Estimates for ideal, clean interfaces

Formula  Functional  Remark  Work of separation [J m-2]
KAs(001) [P212121] covered by barium fluoride (110) [Fm-3m]  ML-r2SCAN+rVV10  -  0.58
YPd3(111) [Pm-3m] covered by HoRh(111) [Pm-3m]  ML-r2SCAN+rVV10  -  3.09
boron phosphide (110) [F-43m] covered by KNdTe2(10-14) [R-3m]  ML-r2SCAN+rVV10  -  0.78
calcium hexafluoroplatinate (01-12) [R-3] covered by lead(111) [Fm-3m]  ML-r2SCAN+rVV10  this method failed a lab check: work of separation  0.73
V2MoO8(010) [Cmm2] covered by nickel(100) [Fm-3m]  ML-r2SCAN+rVV10  this method failed a lab check: work of separation  2.26
silver bromide (110) [Fm-3m] covered by tungsten mononitride (0001) [P-6m2]  ML-r2SCAN+rVV10  this method failed a lab check: work of separation  1.65
silicon(100) [Fd-3m] covered by potassium selenide (111) [Fm-3m]  ML-r2SCAN+rVV10  -  0.63
Fm-3m ZrC(100) on I4/mmm Bi2O2Te(103)  ML-r2SCAN+rVV10  this method failed a lab check: work of separation  1.32